Approximate values from a learned model for known or invented materials (not calculations).

AgRhIrO6 (P-31c) was studied in ML-HSE06, where its predicted band gap equals 0.0 eV.
Within ML-evGW0, LiNdPoS (P4mm) (remark: 4f levels left out) is found to have a predicted band gap of 1.8 eV.